Properties predicted by machine learning for real and hypothetical materials (not calculations):

ML-r2SCAN+rVV10 predicts that the iridium oxide (110)/single-layer platinum diselenide junction has an unrelaxed separation energy per unit area of 0.77 J m-2.
ML-r2SCAN+rVV10 gives the scandium(0001)/single-layer bismuth selenide junction an unrelaxed separation energy per unit area of 5.70 J m-2.
ML-r2SCAN+rVV10 gives monolayer SnSe2 on TiN(100) an unrelaxed separation energy per unit area of 1.16 J m-2.
ML-r2SCAN+rVV10 predicts that the cobalt(10-10)/single-layer bismuth oxychloride junction has an unrelaxed separation energy per unit area of 0.54 J m-2.
ML-r2SCAN+rVV10 gives the copper(110)/single-layer tin monosulfide junction an unrelaxed separation energy per unit area of 1.42 J m-2.
ML-r2SCAN+rVV10 predicts that monolayer MoTe2 on Sb(01-12) has an unrelaxed separation energy per unit area of 0.37 J m-2.
ML-r2SCAN+rVV10 gives the zirconium ditelluride/single-layer molybdenum diselenide junction an unrelaxed separation energy per unit area of 0.27 J m-2.
ML-r2SCAN+rVV10 predicts that the PtTe/single-layer arsenene junction has an unrelaxed separation energy per unit area of 0.32 J m-2.
ML-r2SCAN+rVV10 gives the zinc(10-10)/single-layer tin monosulfide junction an unrelaxed separation energy per unit area of 0.52 J m-2.
ML-r2SCAN+rVV10 gives the tantalum disulfide/single-layer α-In2Se3 (tetrahedral indium down) junction an unrelaxed separation energy per unit area of 0.25 J m-2.
ML-r2SCAN+rVV10 predicts that the magnesium(10-10)/single-layer MoSSe (S side down) junction has an unrelaxed separation energy per unit area of 0.71 J m-2.
ML-r2SCAN+rVV10 predicts that the palladium ditelluride/single-layer zirconium diselenide junction has an unrelaxed separation energy per unit area of 0.27 J m-2.
ML-r2SCAN+rVV10 predicts that monolayer PtSe2 on NbN(100) has an unrelaxed separation energy per unit area of 1.55 J m-2.
ML-r2SCAN+rVV10 predicts that the arsenic(01-12)/single-layer α-In2Se3 (tetrahedral indium down) junction has an unrelaxed separation energy per unit area of 0.28 J m-2.
ML-r2SCAN+rVV10 predicts that the tantalum(100)/single-layer tin monoxide junction has an unrelaxed separation energy per unit area of 2.40 J m-2.
ML-r2SCAN+rVV10 predicts that the iridium ditelluride/single-layer zirconium nitride chloride junction has an unrelaxed separation energy per unit area of 0.22 J m-2.
ML-r2SCAN+rVV10 predicts that the 1T-TaSe2/single-layer molybdenum ditelluride junction has an unrelaxed separation energy per unit area of 0.33 J m-2.
ML-r2SCAN+rVV10 predicts that the tantalum nitride (110)/single-layer indium monoselenide junction has an unrelaxed separation energy per unit area of 4.00 J m-2.
ML-r2SCAN+rVV10 predicts that the niobium nitride (100)/single-layer tin selenide junction has an unrelaxed separation energy per unit area of 1.52 J m-2.
ML-r2SCAN+rVV10 predicts that the tantalum carbide (100)/single-layer tin monosulfide junction has an unrelaxed separation energy per unit area of 0.83 J m-2.
ML-r2SCAN+rVV10 gives the yttrium(0001)/single-layer bismuth selenide junction an unrelaxed separation energy per unit area of 5.33 J m-2.
ML-r2SCAN+rVV10 predicts that the nickel(100)/single-layer palladium disulfide junction has an unrelaxed separation energy per unit area of 2.70 J m-2.
ML-r2SCAN+rVV10 predicts that the hafnium nitride (100)/single-layer α-In2Se3 (tetrahedral indium down) junction has an unrelaxed separation energy per unit area of 2.12 J m-2.
ML-r2SCAN+rVV10 gives the purple plague (111)/single-layer platinum disulfide junction an unrelaxed separation energy per unit area of 1.14 J m-2.